# Learned estimates of DFT results (not first-principles results)

1. bcc wolfram, isolated Ag impurity: ML-DFT-r2SCAN dissolution energy from the elemental solute 2.68 eV
2. junction between AlAsSb (Sb fraction 0.1875) and In$_{0.625}$Ga$_{0.375}$As$_{0.25}$P$_{0.75}$ on a (110) In$_{0.9375}$Ga$_{0.0625}$P substrate: ML-HSE06 + SOC (remark: this method failed a lab check) hole barrier from AlAs$_{0.8125}$Sb$_{0.1875}$ into In$_{0.625}$Ga$_{0.375}$As$_{0.25}$P$_{0.75}$ 0.05 eV
3. SnSi$_{23}$ (Immm, orthorhombic): ML-DFT-r2SCAN hole effective mass m$_{h}$* 0.42 m0
4. calcium selenogallate (Cccm, orthorhombic): ML-r2SCAN and r2SCAN+rVV10 static k value 11.4
5. Mg3AuGa (C2/m): ML-DFT-r2SCAN formation energy -0.31 eV/atom
6. Ti$_{2}$Se$_{3}$ (Fddd, orthorhombic), one selenium and one titanium atom with their lattice sites swapped, charge: 0: ML-r2SCAN+rVV10 antisite pair formation energy (nearby sites) 6.31 eV
7. amorphous Ga$_{17.6}$In$_{11.9}$Hf$_{4.6}$Sn$_{4.2}$O$_{61.8}$: ML-r2SCAN+rVV10 (remark: a learned potential made the glass) formation energy -2.14 eV/atom
8. amorphous Ta$_{15.3}$Si$_{11.1}$Mg$_{4.2}$La$_{2}$O$_{67.5}$: ML-DFT-r2SCAN (remark: a learned potential made the glass) predicted band gap E$_{g}$ including band-tail states 3.84 eV
9. MnFe$_{6}$Sb (R3m, rhombohedral): ML-DFT-r2SCAN incompressibility 132 GPa
10. InLiRb$_{2}$As$_{2}$ (Ibam, orthorhombic): ML-DFT-r2SCAN m$_{e}$* 0.175 m0
11. rhenium(0001) (P6$_{3}$/mmc)/CdZnTe$_{2}$(112) (P$\bar{4}$m2) [zincblende (110)] stack: ML-r2SCAN+rVV10 (remark: this method failed a lab check) interfacial work of separation 1.74 J/m^2
12. monolayer Bi2Te3 on Pd(110): ML-r2SCAN+rVV10 rigid work of separation 2.61 J/m^2
13. ordered Hg$_{0.2}$Cd$_{0.8}$S (I$\bar{4}$, tetragonal), antisite S on the Cd sublattice: ML-DFT-HSE06 (remark: further charges may be stable) (-1/0) thermodynamic transition level above the valence band edge 1.56 eV
14. junction between Zn$_{0.375}$Mg$_{0.625}$S$_{0.9375}$Te$_{0.0625}$ and HgZnS (Hg fraction 0.5) on a (110) Zn$_{0.875}$Mg$_{0.125}$Se substrate: ML-HSE06 + SOC (remark: this method failed a lab check) electron barrier from Zn$_{0.375}$Mg$_{0.625}$S$_{0.9375}$Te$_{0.0625}$ into Hg$_{0.5}$Zn$_{0.5}$S -1.33 eV
15. MgRb$_{2}$CsCl$_{5}$ (Immm, orthorhombic), (031) facet, from the bulk band edges: ML-r2SCAN+rVV10 E$_{vac}$ − E$_{VBM}$ 6.49 eV
16. junction between cadmium sulfide and SiGe (Ge fraction 0.5625) on a (001) Si$_{0.4375}$Ge$_{0.5625}$ substrate: ML-HSE06 + SOC (remark: this method failed a lab check) electron barrier from CdS into Si$_{0.4375}$Ge$_{0.5625}$ 0.50 eV